Output of a DFT surrogate for materials that may not exist

When a crystalline Y3HfN4/ZrO2 gate stack, interfacial oxygen 2 nm⁻² is calculated with ML-r²SCAN (remark: a learned potential made the glass; this method failed a lab check), the EWF is 3.56 eV. When a TiSi/ZrO2 gate stack, interfacial oxygen 4.5 nm⁻² is calculated with ML-r²SCAN (remark: a learned potential made the glass; this method failed a lab check), the EWF is 3.89 eV. When a crystalline Sc3Nb/Al2O3 gate stack, interfacial oxygen 7 nm⁻² is calculated with ML-r²SCAN (remark: a learned potential made the glass; this method failed a lab check), the EWF is 3.14 eV. We ran ML-r²SCAN on a crystalline HfTiN2/SiO2 gate stack (remark: a learned potential made the glass; this method failed a lab check) and found that its EWF is 3.30 eV. When a Fe3W/HfSiO4 gate stack is calculated with ML-r²SCAN (remark: a learned potential made the glass; this method failed a lab check), the EWF is 4.38 eV. We ran ML-r²SCAN on a Nb3Cu/HfO2 gate stack (remark: a learned potential made the glass; this method failed a lab check) and found that its EWF is 3.79 eV. When a Ga3Ca/HfO2 gate stack is calculated with ML-r²SCAN (remark: a learned potential made the glass; this method failed a lab check), the EWF is 3.31 eV. We ran ML-r²SCAN on a Pb3Ba/Al2O3 gate stack, interfacial oxygen 7 nm⁻² (remark: a learned potential made the glass; this method failed a lab check) and found that its EWF is 4.39 eV. When a HfLu/HfO2 gate stack, interfacial oxygen 7 nm⁻² is calculated with ML-r²SCAN (remark: a learned potential made the glass; this method failed a lab check), the EWF is 3.33 eV. When a crystalline Mo3Sc/ZrO2 gate stack is calculated with ML-r²SCAN (remark: a learned potential made the glass; this method failed a lab check), the EWF is 3.66 eV. We ran ML-r²SCAN on a W3Ni/HfSiO4 gate stack (remark: a learned potential made the glass; this method failed a lab check) and found that its EWF is 4.32 eV. We ran ML-r²SCAN on a largely disordered Y3Mg/HfO2 gate stack, interfacial oxygen 4.5 nm⁻² (remark: a learned potential made the glass; this method failed a lab check) and found that its EWF is 3.34 eV. We ran ML-r²SCAN on crystalline Hf3MoN4 on amorphous HfSiO4 (remark: a learned potential made the glass; this method failed a lab check) and found that its EWF is 4.91 eV. When a crystalline Ta3TiN4/HfO2 gate stack is calculated with ML-r²SCAN (remark: a learned potential made the glass; this method failed a lab check), the EWF is 4.69 eV. We ran ML-r²SCAN on an IrSc/HfO2 gate stack, interfacial oxygen 4.5 nm⁻² (remark: a learned potential made the glass; this method failed a lab check) and found that its EWF is 3.92 eV. When a crystalline PdHf/ZrO2 gate stack is calculated with ML-r²SCAN (remark: a learned potential made the glass; this method failed a lab check), the EWF is 3.64 eV.